Source of all values: a machine-learned model estimating the named method's output, not calculations or measurements. Some random noise has been added.

The ML-r2SCAN+rVV10 data give the interfacial work of separation for a film of Au(111) on Ta3N5(011) (pseudobrookite structure) with F at an areal density of 14.3 nm^-2 at the interface (remark: this method failed its lab check) as 1.65 J/m2.
The table lists the ML-HSE06 pair binding strength (energy by which the neutral pair lies below its separate neutral constituents) for a defect pair in ZnSe (F-43m) with the P_Se substitutional defect next to Sc substituting for Zn as 2.6 eV.
Within ML-r2SCAN, the segregation energy per dopant atom for Si on a host lattice site in the interfacial region of W (bcc)/Ge(111) (remark: an idealized interface) comes to -0.6 eV.
For the segregation energy (negative when the best interface site is more stable than a site inside the semiconductor) of the C_Si substitutional defect placed at the HfGe (FeB type)-on-Si(001) interface (remark: an idealized interface), ML-r2SCAN yields about -0.9 eV.
With the ML-HSE06 functional, the defect-defect binding energy for a defect pair in MoS2 (P63/mmc) with a single Mo vacancy next to Re substituting for Mo (remark: all defects neutral) works out to 0.6 eV.
Evaluating the work of adhesion (energy per area to part the interface into relaxed surfaces, leaving the impurity where the energy is lower) for Ga(010) in contact with SiC(11-20) (4H structure) across an interface containing P at 1.62 monolayer coverage (remark: this method failed its lab check) with ML-r2SCAN+rVV10 gives about 1.0 J/m².
The ML-HSE06 value of the pair stabilization energy (energy saved by combining two neutral defects into a neutral complex) for the first-neighbour pair formed by Te substituting for O and Cu at an interstitial site in β-Ga2O3 is -0.73 eV.
The neutral complex binding energy that ML-HSE06 assigns to the nearest-neighbour configuration of substitutional In on the Ge site and the Ge monovacancy in SiGe (F-43m) is 1.7 eV.
Here the pair stabilization energy (energy saved by combining two neutral defects into a neutral complex) for the nearest-neighbour pair of the Pd_i defect and Zr occupying one Si site in SiGe, ordered as zinc blende (the real alloy is random) is given by ML-HSE06 as 1.5 eV.
For the Ir(111)/rock salt-type KCl(001) boundary decorated with 5.1 atoms of C per square nanometre (remark: this method failed a lab check: a work of adhesion's change between two substrates), the work of separation (relaxed, with the impurity staying on whichever surface gives the lower energy) expected from ML-r2SCAN+rVV10 is 0.5 J/m².
The ML-HSE06 data give the total association energy (energy released when the vacancy and all dopants come together, all species neutral) for a single Mg2V defect in Si (Fd-3m) as about 4.43 eV.
The predicted complex binding energy (sum of the two neutral formation energies minus that of the neutral pair) for Ca on a host lattice site paired with an interstitial W atom at nearest-neighbour distance in silicon, using ML-HSE06, is 2.5 eV.
In the ML-r2SCAN description of one Ru atom in an interstitial position at the Cu/Si(001) interface (remark: an idealized interface), the segregation energy (negative when the best interface site is more stable than a site inside the semiconductor) is -1.9 eV.
Within ML-HSE06, the binding energy (drop in energy from two distant neutral defects to one neutral pair) for the 1NN complex of an extra O atom between lattice sites with Fe on the Ge sublattice in SiGe (F-43m) comes to about 0.68 eV.
